Surrogate-model predictions

estimated r²SCAN+rVV10 run on Ge(110) [Fd3̄m] on a SrZrO₃(010) [Pnma] substrate finished: work of separation = 0.93 J/m²
estimated r²SCAN+rVV10 run on VH₂(111) [Fm3̄m] on a Cu(110) [Fm3̄m] substrate finished: work of separation = 2.35 J/m²
estimated r²SCAN+rVV10 run on BaBr₂(001) [Pnma] on a SnWO₄(010) [Pnna] substrate finished: work of separation = 0.25 J/m²
estimated r²SCAN+rVV10 run on Pmmn Cu3Al(001) on Pnnm CuSe2(001) finished: work of separation = 1.82 J/m²
estimated r²SCAN+rVV10 run on DyCl₃(001) [Cmcm] on a SrSnO₃(010) [Pnma] substrate finished: work of separation = 0.36 J/m²
estimated r²SCAN+rVV10 run on LaSn₃(100) [Pm3̄m] on a ZrRu(100) [Pm3̄m] substrate finished: work of separation = 4.13 J/m²
estimated r²SCAN+rVV10 run on P63/mmc MoTe2(0001) on Cmcm CaSO4(001) finished: work of separation = 0.25 J/m²
estimated r²SCAN+rVV10 run on P-4m2 CdZnTe2(100) [zincblende (110)] on I-42d AgAlTe2(103) finished: work of separation = 0.4 J/m²
estimated r²SCAN+rVV10 run on Re(0001)/B-terminated rhenium diboride-type ReB₂(0001) interface (remark: this method has passed no lab check, and failed one on pairs that react) finished: work of separation = 4.93 J/m²
estimated r²SCAN+rVV10 run on VIr₃(100) [Pm3̄m] on a BaNb₄O₆(100) [P4/mmm] substrate finished: work of separation = 3.99 J/m²
estimated r²SCAN+rVV10 run on Yb(110) [Fm3̄m] on a NbC(100) [Fm3̄m] substrate finished: work of separation = 1.65 J/m²
estimated r²SCAN+rVV10 run on BaSnO₃(110) [Pm3̄m] on a KMgH₃(110) [Pm3̄m] substrate finished: work of separation = 2.51 J/m²
estimated r²SCAN+rVV10 run on PdGe(011) [Pnma] on a CoF₂(101) [P4₂/mnm] substrate (remark: this method failed a lab check: work of separation) finished: work of separation = 0.64 J/m²
estimated r²SCAN+rVV10 run on Sn(100) on CaWO4(112) (scheelite structure) (remark: this method failed a lab check: a work of adhesion's change between two substrates) finished: work of separation = 0.45 J/m²